Output of a DFT surrogate for possibly hypothetical materials (not first-principles results)

Bi3In5Te12 (space group P-1) was studied in ML-HSE06, where its electronic permittivity equals 13.

Within ML-r2SCANh, Ca2Si2Sb3P (space group C2) is found to have an electronic permittivity of 10.

trigonal Li2MgSe3 (space group P3_221) was studied in ML-HSE06, where its electronic permittivity equals 5.9.

rhombohedral Zn3Ga2O6 (space group R3m) was studied in ML-HSE06, where its electronic permittivity equals 3.7.